Machine-learning estimates for known or invented materials (not first-principles results):

With ML-HSE06 with spin–orbit coupling, we obtain for the interface of In0.75Al0.25As with AlAs0.4375P0.4375Sb0.125 (substrate: GaAs(110)) (remark: this method failed a lab check) a conduction-band offset (AlAs0.4375P0.4375Sb0.125 minus In0.75Al0.25As) of 0.2 eV. With ML-HSE06 with spin–orbit coupling, we obtain for the interface of GaAs0.5Sb0.5 with GaP0.1875Sb0.8125 (substrate: InP(001)) (remark: this method failed a lab check) a conduction-band offset (GaP0.1875Sb0.8125 minus GaAs0.5Sb0.5) of 0.3 eV. With ML-HSE06 with spin–orbit coupling, we obtain for Al0.1875Ga0.8125Sb/In0.1875Al0.8125As0.6875Sb0.3125 on InP(001) (remark: this method failed a lab check) a conduction-band offset (In0.1875Al0.8125As0.6875Sb0.3125 minus Al0.1875Ga0.8125Sb) of 0.0 eV. With ML-HSE06 with spin–orbit coupling, we obtain for the interface of In0.25Ga0.75As0.625Sb0.375 with In0.75Ga0.25As0.5625Sb0.4375 (substrate: In0.1875Ga0.8125Sb(001)) (remark: this method failed a lab check) a conduction-band offset (In0.75Ga0.25As0.5625Sb0.4375 minus In0.25Ga0.75As0.625Sb0.375) of 0.0 eV. With ML-HSE06 with spin–orbit coupling, we obtain for the interface of In0.5Ga0.5As0.1875P0.8125 with Al0.125Ga0.875P (substrate: GaAs(001)) (remark: this method failed a lab check) a conduction-band offset (Al0.125Ga0.875P minus In0.5Ga0.5As0.1875P0.8125) of -0.1 eV. Calculations on the interface of In0.6875Al0.3125As0.1875P0.8125 with ZnS0.875Se0.125 (substrate: GaAs0.25Sb0.75(001)) with ML-HSE06 with spin–orbit coupling (remark: this method failed a lab check) yield a conduction-band offset (ZnS0.875Se0.125 minus In0.6875Al0.3125As0.1875P0.8125) of -0.1 eV. With ML-HSE06 with spin–orbit coupling, we obtain for the interface of In0.0625Al0.125Ga0.8125As0.3125Sb0.6875 with Al0.8125Ga0.1875As0.625Sb0.375 (substrate: In0.75Al0.25As(001)) (remark: this method failed a lab check) a conduction-band offset (Al0.8125Ga0.1875As0.625Sb0.375 minus In0.0625Al0.125Ga0.8125As0.3125Sb0.6875) of 0.3 eV. Calculations on the interface of In0.75Ga0.25As0.625P0.375 with In0.6875Ga0.3125As0.5P0.5 (substrate: InP(001)) with ML-HSE06 with spin–orbit coupling (remark: this method failed a lab check) yield a conduction-band offset (In0.6875Ga0.3125As0.5P0.5 minus In0.75Ga0.25As0.625P0.375) of 0.1 eV. With ML-HSE06 with spin–orbit coupling, we obtain for the interface of GaAs with In0.125Al0.875As0.125P0.875 (substrate: GaAs(110)) (remark: this method failed a lab check) a conduction-band offset (In0.125Al0.875As0.125P0.875 minus GaAs) of -0.1 eV. With ML-HSE06 with spin–orbit coupling, we obtain for the interface of Zn0.1875Cd0.8125Se with AlAs0.5625Sb0.4375 (substrate: InP(001)) (remark: this method failed a lab check) a conduction-band offset (AlAs0.5625Sb0.4375 minus Zn0.1875Cd0.8125Se) of 1.0 eV. With ML-HSE06 with spin–orbit coupling, we obtain for In0.5625Ga0.4375As0.3125P0.6875/MgS on ZnSe(110) (remark: this method failed a lab check) a conduction-band offset (MgS minus In0.5625Ga0.4375As0.3125P0.6875) of 0.6 eV. With ML-HSE06 with spin–orbit coupling, we obtain for the interface of Al0.4375Ga0.5625Sb with In0.3125Al0.6875As0.375P0.625 (substrate: InAs(001)) (remark: this method failed a lab check) a conduction-band offset (In0.3125Al0.6875As0.375P0.625 minus Al0.4375Ga0.5625Sb) of -0.5 eV. With ML-HSE06 with spin–orbit coupling, we obtain for the interface of Al0.1875Ga0.8125As with InAs0.5P0.25Sb0.25 (substrate: InP(001)) (remark: this method failed a lab check) a conduction-band offset (InAs0.5P0.25Sb0.25 minus Al0.1875Ga0.8125As) of -0.4 eV. With ML-HSE06 with spin–orbit coupling, we obtain for the interface of GaN with Mg0.25Cd0.25Zn0.5O (substrate: GaN(10−10)) (remark: this method failed a lab check) a conduction-band offset (Mg0.25Cd0.25Zn0.5O minus GaN) of -0.6 eV. Calculations on the interface of Ge with In0.1875Ga0.8125P (substrate: Ge(110)) with ML-HSE06 with spin–orbit coupling (remark: this method failed a lab check) yield a conduction-band offset (In0.1875Ga0.8125P minus Ge) of 0.3 eV. With ML-HSE06 with spin–orbit coupling, we obtain for the interface of Si0.9375Sn0.0625 with Zn0.8125Cd0.1875Se (substrate: Ge(110)) (remark: this method failed a lab check) a conduction-band offset (Zn0.8125Cd0.1875Se minus Si0.9375Sn0.0625) of 0.2 eV. With ML-HSE06 with spin–orbit coupling, we obtain for the interface of AlSb with Ge0.875Sn0.125 (substrate: Hg0.5Cd0.5S(110)) (remark: this method failed a lab check) a conduction-band offset (Ge0.875Sn0.125 minus AlSb) of -0.7 eV. Calculations on the interface of Al0.25Ga0.75As with Zn0.875Mg0.125S0.1875Se0.8125 (substrate: GaAs(001)) with ML-HSE06 with spin–orbit coupling (remark: this method failed a lab check) yield a conduction-band offset (Zn0.875Mg0.125S0.1875Se0.8125 minus Al0.25Ga0.75As) of -0.1 eV. Calculations on In0.125Al0.875As0.125P0.875/CdS on GaAs(001) with ML-HSE06 with spin–orbit coupling (remark: this method failed a lab check) yield a conduction-band offset (CdS minus In0.125Al0.875As0.125P0.875) of -0.6 eV. With ML-HSE06 with spin–orbit coupling, we obtain for the interface of In0.1875Ga0.8125As with In0.125Ga0.875P (substrate: In0.1875Ga0.8125As(110)) (remark: this method failed a lab check) a conduction-band offset (In0.125Ga0.875P minus In0.1875Ga0.8125As) of 0.3 eV. With ML-HSE06 with spin–orbit coupling, we obtain for the interface of In0.625Ga0.375Sb with In0.375Al0.625Sb (substrate: In0.125Al0.875Sb(001)) (remark: this method failed a lab check) a conduction-band offset (In0.375Al0.625Sb minus In0.625Ga0.375Sb) of 0.8 eV. Calculations on the interface of In0.4375Ga0.5625As with AlP0.3125Sb0.6875 (substrate: InP(001)) with ML-HSE06 with spin–orbit coupling (remark: this method failed a lab check) yield a conduction-band offset (AlP0.3125Sb0.6875 minus In0.4375Ga0.5625As) of 0.8 eV. Calculations on In0.75Ga0.25As0.25Sb0.75/In0.5Al0.5As0.375P0.625 on AlAs(001) with ML-HSE06 with spin–orbit coupling (remark: this method failed a lab check) yield a conduction-band offset (In0.5Al0.5As0.375P0.625 minus In0.75Ga0.25As0.25Sb0.75) of 0.6 eV. Calculations on the interface of In0.6875Ga0.3125As with GaAs0.6875P0.3125 (substrate: GaAs0.375Sb0.625(001)) with ML-HSE06 with spin–orbit coupling (remark: this method failed a lab check) yield a conduction-band offset (GaAs0.6875P0.3125 minus In0.6875Ga0.3125As) of 0.4 eV. Calculations on the interface of Ge with Si0.84375Ge0.15625 (substrate: GaAs(110)) with ML-HSE06 with spin–orbit coupling (remark: this method failed a lab check) yield a conduction-band offset (Si0.84375Ge0.15625 minus Ge) of -0.4 eV. With ML-HSE06 with spin–orbit coupling, we obtain for In0.1875Al0.125Ga0.6875As/Al0.5Ga0.5As0.75Sb0.25 on GaAs(001) (remark: this method failed a lab check) a conduction-band offset (Al0.5Ga0.5As0.75Sb0.25 minus In0.1875Al0.125Ga0.6875As) of 0.4 eV. Calculations on the interface of In0.8125Ga0.1875As with In0.0625Ga0.9375As0.0625P0.9375 (substrate: GaAs(001)) with ML-HSE06 with spin–orbit coupling (remark: this method failed a lab check) yield a conduction-band offset (In0.0625Ga0.9375As0.0625P0.9375 minus In0.8125Ga0.1875As) of 0.7 eV. Calculations on CdTe/CdS0.125Te0.875 on Zn0.125Cd0.875Te(001) with ML-HSE06 with spin–orbit coupling (remark: this method failed a lab check) yield a conduction-band offset (CdS0.125Te0.875 minus CdTe) of -0.2 eV. With ML-HSE06 with spin–orbit coupling, we obtain for the interface of In0.8125Al0.1875As with Al0.5625Ga0.4375As (substrate: InP(001)) (remark: this method failed a lab check) a conduction-band offset (Al0.5625Ga0.4375As minus In0.8125Al0.1875As) of 0.7 eV. With ML-HSE06 with spin–orbit coupling, we obtain for the interface of Hg0.375Cd0.625Se0.5625Te0.4375 with Hg0.5625Mg0.4375Te (substrate: HgSe0.5Te0.5(001)) (remark: this method failed a lab check) a conduction-band offset (Hg0.5625Mg0.4375Te minus Hg0.375Cd0.625Se0.5625Te0.4375) of 0.6 eV. With ML-HSE06 with spin–orbit coupling, we obtain for the interface of In0.875Ga0.125As with MgSe (substrate: InP(110)) (remark: this method failed a lab check) a conduction-band offset (MgSe minus In0.875Ga0.125As) of 1.1 eV. With ML-HSE06 with spin–orbit coupling, we obtain for the interface of Cd0.5Mg0.5Te with Cd0.6875Mg0.3125S0.1875Te0.8125 (substrate: CdTe(001)) (remark: this method failed a lab check) a conduction-band offset (Cd0.6875Mg0.3125S0.1875Te0.8125 minus Cd0.5Mg0.5Te) of -0.4 eV.